Output of a DFT surrogate for real and hypothetical materials (not first-principles results).

ML-r2SCAN run on LaPt3Al2 (P6/mmm) finished: Poisson's ratio ν = 0.284
ML-r2SCAN run on Pr4CuIr3 (Pmm2) finished: Poisson's ratio ν = 0.377
ML-r²SCAN+rVV10 run on AgIrMnSe3 (P21/m) finished: Poisson's ratio ν = 0.342
ML-r2SCAN run on Zr5Pt6Au (Immm) finished: Poisson's ratio ν = 0.364
ML-r2SCAN run on Lu2InCo2 (Immm) finished: Poisson's ratio ν = 0.309
ML-r2SCAN run on V2NbCr (Immm) finished: Poisson's ratio ν = 0.392
ML-r²SCAN+rVV10 run on NHS7 (Pnma) finished: Poisson's ratio ν = 0.289
ML-r²SCAN+rVV10 run on SiGeS2O2 (Cmmm) finished: Poisson's ratio ν = 0.256
ML-r²SCAN+U run on PrCuO3 (Pnma) finished: Poisson's ratio ν = 0.297
ML-r2SCAN run on Y4Mn2Pt (R-3m) finished: Poisson's ratio ν = 0.289
ML-r2SCAN run on SrZrIr4Al2 (I-42m) finished: Poisson's ratio ν = 0.317
ML-r2SCAN run on Y4FeCoSn4Mo2C2 (Cm) finished: Poisson's ratio ν = 0.270
ML-r²SCAN+rVV10 run on Te6As2P4SeO2 (I-4) finished: Poisson's ratio ν = 0.264
ML-r2SCAN run on Ba2MgSb (Cmcm) finished: Poisson's ratio ν = 0.249
ML-r2SCAN run on Ba6Mg2In (Fmmm) finished: Poisson's ratio ν = 0.232
ML-r2SCAN run on Sc3ZrSn2N2 (P3m1) finished: Poisson's ratio ν = 0.233